amorphous Zr64Si29Al7 oxide by ML-r2SCAN+rVV10 (remark: a learned potential made the glass) => gravimetric density 4.40 g cm⁻³
Ge–Sb–Te glass (35 at.% Ge, 20 at.% Sb and 45 at.% Te) by ML-r2SCAN+rVV10 (remark: a learned potential made the glass) => gravimetric density 5.66 g cm⁻³